Task: estimate the ML-DFT-r2SCAN result for HfNbGaC (P-3m1).
Answer: A^U 0.073

Task: estimate the ML-DFT-r2SCAN result for Sc3Ni4Te2Pd2Se10 (P4/mmm).
Answer: imaginary part of the interband dielectric function at 1 eV 19.6